Rough figures, taken from calculations and perturbed at random

zinc-blende gallium(III) arsenide, vacancy-mediated Se diffusion on the As sublattice, 2+ charge state
functional: approximate r2SCAN meta-GGA
remark: The guest and the vacancy have formal charges of one sign, so they may repel, and be kept together only by the definition
Em (3D): 1.83 eV

α-aluminium oxide, nearest-neighbor C_{Al}–Zn_{Al} pair
functional: approximate HSE06 hybrid DFT
(+3/+2) charge transition level above the VBM: 0.08 eV

diamond cubic Si in Fd-3m, S on Si's site next to interstitial N
functional: approximate HSE06 hybrid DFT
remark: at or just beyond a band edge in HSE06
(0/-1) charge transition level above the VBM: 1.33 eV

α-quartz silicon dioxide, diffusion of interstitial Ag, 1+ charge state
functional: approximate HSE06 hybrid DFT
barrier to migration in the [0 0 1] direction: 0.42 eV

alpha-gallium(III) nitride, nearest-neighbor Si_{Ga}–Sn_{Ga} pair
functional: approximate HSE06 hybrid DFT
binding energy (positive = bound) for n-type limit, EF = Ec: -0.64 eV

rutile germanium oxide, diffusion of interstitial N, 1+ charge state
functional: approximate r2SCAN meta-GGA
Em (3D): 0.95 eV

HZO (HfZrO4) in Pc, #7, nearest-neighbor La_{Zr}–H_{i} pair, an ordered alloy
functional: approximate HSE06 hybrid DFT
remark: the host may rearrange around La_Zr–H_i(+2)
(+2/+1) charge transition level above the VBM: 0.37 eV

WSe2 in P63/mmc, Co migration by the interstitial mechanism, bulk 2H, charge +1, unpaired electrons: 2
functional: approximate HSE06 hybrid DFT
migration energy barrier Em parallel to the (0 0 1) plane: 1 eV

4H-silicon carbide, Si antisite on the C site next to vanadium substituting for Si
functional: approximate HSE06 hybrid DFT
binding energy (positive = bound) for (Si_{C}–vanadium_{Si})• from Si_{C}× + vanadium_{Si}•: 0.96 eV

rock-salt magnesia, diffusion of interstitial Pt, 2+ charge state
functional: approximate r2SCAN meta-GGA
Em (3D): 1.48 eV

ferroelectric orthorhombic hafnium dioxide, nearest-neighbor C_{O}–H_{i} pair
functional: approximate HSE06 hybrid DFT
remark: C_O–H_i(+5) may not be converged; the host may rearrange around C_O(+4)
binding energy (positive = bound) for (C_{O}–H_{i})••••• from C_{O}•••• + H_{i}•: -0.18 eV

hafnium orthosilicate (HfSiO4) in I41/amd, #141, nearest-neighbor Ti_{Hf}–Y_{Hf} pair
functional: approximate HSE06 hybrid DFT
(-1/-2) charge transition level below the CBM: 3.1 eV

zinc-blende gallium antimonide, nearest-neighbor Zn_{Ga}–V_{Sb} pair
functional: approximate HSE06 hybrid DFT
remark: v_Sb can rearrange into a lower defect
binding energy (positive = bound) for (Zn_{Ga}–V_{Sb})•• from Zn_{Ga}′ + V_{Sb}• + 2 h⁺: 0.54 eV

hexagonal boron nitride, C_{N} defect
functional: approximate HSE06 hybrid DFT
(+1/0) charge transition level above the VBM: 0.13 eV

CuAu-type InGaAs2, nearest-neighbor S_{As}–S_{As} pair, an ordered alloy
functional: approximate HSE06 hybrid DFT
binding energy (positive = bound) for (S_{As}–S_{As})•• from S_{As}• + S_{As}•: -0.16 eV

Sc2O3 in Ia-3, Br migration by the interstitial mechanism, bixbyite, charge -1
functional: approximate r2SCAN meta-GGA
remark: In r2SCAN a form with the displaced host atom further from the guest, or the host further rearranged, lies up to 1.2 eV below the lowest compact form
Em (3D): 2.39 eV